Machine-learning estimates for real and hypothetical materials

We ran ML-r2SCAN+rVV10 on amorphous SnO₂-Al₂O₃-SiO₂ (20.1 mol% SiO₂ and 18.3 mol% Al₂O₃, balance SnO₂) (remark: a learned potential made the glass) and found that its density is 5.0 g/cm³.
When amorphous C₀.₆₅H₀.₂₉Si₀.₀₆ (2.376 g/cc) is calculated with ML-r2SCAN+rVV10 (remark: a learned potential made the glass), the formation energy is 0.3 eV/atom.